Surrogate-model predictions

ML-predicted HSE06 run on cubic C (space group Fd-3m), O–C defect pair (O_{C}–C_{i}) (remark: shallow levels aren't counted) finished: (2+/+) charge transition level below the CBM = 4.99 eV
ML-predicted HSE06 run on diamond cubic Si (space group Fd-3m), interstitial N next to interstitial Si (remark: shallow levels aren't counted) finished: (+/-) charge transition level below the CBM = 0.05 eV
ML-estimated HSE06 run on beta-Si3N4 (space group P6_3/m), C–Fe defect pair (C_{Si}–Fe_{Si}) (remark: shallow levels aren't counted) finished: (-/2-) charge transition level below the CBM = 2.07 eV
ML-estimated HSE06 run on HfZrO4 (space group Pc), In on Zr's site next to Ti on Hf's site, an ordered alloy (remark: shallow levels aren't counted) finished: (-/2-) charge transition level below the CBM = 1.67 eV